These calculated values have been blurred a little, so none is exact

crystal  symmetry  system  method  remark  result
InGaAs2  P-4m2  Pt atom at an interstitial site carrying total charge +1, ordered zinc-blende, unpaired electrons: 1  approximate r2SCAN  The search reached its limit of time before it had tried every likely hop, so a lower path is likelier than usual  migration barrier (at least along [1 -1 0]) 1.33 eV
zinc-blende ZnS  -  vacancy-assisted N on S sites (with V_S) in charge state +1  approximate HSE06  -  energy barrier for diffusion (excluding formation) (in all three dimensions) 2.78 eV
Sc2O3  Ia-3  +1 state of diffusing Li interstitials, bixbyite  approximate r2SCAN  -  migration barrier (in all three dimensions) 0.02 eV
BN  P63/mmc  H migration by the interstitial mechanism, hexagonal, charge -1  approximate r2SCAN  -  diffusion barrier (within the (0 0 1) plane) 0.3 eV
CaF2  Fm-3m  Ge interstitial in the +2 charge state, fluorite-type  approximate r2SCAN  r2SCAN's barrier changed by -0.34 eV from the smaller supercell to the larger, so it may not be converged in the cell's size  energy barrier for diffusion (excluding formation) (in all three dimensions) 1.73 eV
Ge  Fd-3m  Co migration by the interstitial mechanism, diamond-cubic, charge +1, unpaired electrons: 2  approximate HSE06  The search reached its limit of time before it had tried every likely hop, so a lower path is likelier than usual  kinetic barrier to long-range diffusion (in all three dimensions) 0.37 eV
3C-SiC  -  S_Si + V_Si complex, q = +1, unpaired electrons: 1  approximate r2SCAN  -  migration energy (in all three dimensions) 5.67 eV
θ-Al2O3  -  N_O-V_O pair carrying total charge +1  approximate HSE06  -  rate-limiting migration barrier (along [0 1 0]) 2.59 eV
SiGe  F-43m  interstitial Br diffusion, ordered zinc-blende, charge +1  approximate r2SCAN  At the highest saddle the closed shell isn't the lowest electronic state  migration barrier (in all three dimensions) 2.01 eV
Ta  Im-3m  Cu_Ta-V_Ta pair, bcc  approximate r2SCAN  -  activation energy for migration (in all three dimensions) 1.55 eV
GeO2  P3121  W migration by the interstitial mechanism, α-quartz, charge +2  approximate r2SCAN  r2SCAN's barrier changed by +0.51 eV from the smaller supercell to the larger, so it may not be converged in the cell's size; In r2SCAN a form with the displaced host atom further from the guest, or the host further rearranged, lies up to 0.1 eV below the lowest compact form  migration enthalpy (along [0 0 1]) 1.84 eV
TiO2  -  interstitial F atoms in charge state +1, rutile  approximate r2SCAN  At the highest saddle the closed shell isn't the lowest electronic state  diffusion barrier (along [1 -1 0]) 2.08 eV
LiTaO3  -  Be_i with charge +2, rhombohedral  approximate r2SCAN  -  migration barrier (within the (0 0 1) plane) 0.42 eV
WSe2  P63/mmc  K migration by the interstitial mechanism, bulk 2H, charge +1  approximate r2SCAN  r2SCAN's barrier changed by -0.31 eV from the smaller supercell to the larger, so it may not be converged in the cell's size  diffusion barrier (within the (0 0 1) plane) 1.45 eV